Estimates, from a fitted model

# ML-estimated volume per atom [Å³]; ML-estimated formation enthalpy [eV/at.]
Y3Sn3Cu7: 17.9, -0.45
Ce2Na3Sc5Se6O24: 14.2, -2.5
Sr2Co12As7: 14.3, -0.40
CeIn5Ni2: 21, -0.40
Na5Mg4Be6F25: 11.3, -3.6
H2RuC3Cl2N4: 15.4, -0.02
AgLuF4 [I41/a]: 13.7, -3.2
Na2TiW3O12 [C2/c]: 12.1, -2.4